Estimates for ideal, clean interfaces

Q: What does estimated r2SCAN+rVV10 give for Im-3m Ta(100) on I-42d CuInS2(110) (remark: this method failed a lab check: work of separation)?
A: The work of separation per unit area is 3 J/m².

Q: What does estimated r2SCAN+rVV10 give for Fdd2 Sr3P4(110) on P4mm PbTiO3(100)?
A: The work of separation per unit area is 1.23 J/m².